Estimated by a model fitted to DFT

surrogate r2SCAN+rVV10 run on I41/amd ScPO4 (100)/Cmcm BaPdS2 (010) finished: W_sep = 0.8 J m-2
surrogate r2SCAN+rVV10 run on Cmcm BaZnOS (110)/P3121 BaZnO2 (10-10) finished: W_sep = 2 J m-2
surrogate r2SCAN+rVV10 run on Pt3Sn(111) on LiCl(001) (rock salt structure) (remark: this method failed a lab check: a work of adhesion's change between two substrates) finished: W_sep = 0.4 J m-2
surrogate r2SCAN+rVV10 run on Y(0001) on HfGeO4(112) (scheelite structure) (remark: this method failed a lab check: a work of adhesion's change between two substrates) finished: W_sep = 3.3 J m-2
surrogate r2SCAN+rVV10 run on Pnma Pt2Ge3(100) on P63/mmc InSe(0001) (remark: this method failed a lab check: work of separation) finished: W_sep = 0.8 J m-2
surrogate r2SCAN+rVV10 run on P63/mmc Al5C3N(0001) on Cmcm Ta3N5(110) finished: W_sep = 1.6 J m-2
surrogate r2SCAN+rVV10 run on Imm2 Cu2GeTe3 (010)/F-43m InAs (110) (remark: this method failed a lab check: work of separation) finished: W_sep = 1 J m-2
surrogate r2SCAN+rVV10 run on I4/mmm In (001)/P21/c TaON (100) (remark: this method failed a lab check: work of separation) finished: W_sep = 0.7 J m-2